Output of a DFT surrogate for materials that may not exist.

ML-r2SCAN predicts that the (40-1) Au<sub>5</sub>Sr<sub>7</sub> surface (space group C2/m, No. 12) has a workfunction of 2.6 eV. ML-HSE06, on the structure from r²SCAN+rVV10 gives Ba3GeSe4 (space group Pmn21) an electronic contribution to the relative permittivity at the HSE06 level of 5.6.